GaNbWO$_6$ (Cmc2$_1$, No. 36)
functional: ML-DFT (r2SCAN)
shear modulus: 86 GPa

Pm-3n Cr3Si(111) on P4/nmm BiOF(001)
functional: ML-r²SCAN+rVV10 with HSE06 band edges
remark: this method failed a lab check
electron barrier: 0.65 eV